Machine-learning estimates, not calculations

Compound; Functional; Remark; Interface separation energy [J m⁻²]
Ag (001) in contact with PdSi (111); ML-r²SCAN+rVV10; this method has passed no lab check, and failed one on pairs that react; 2.05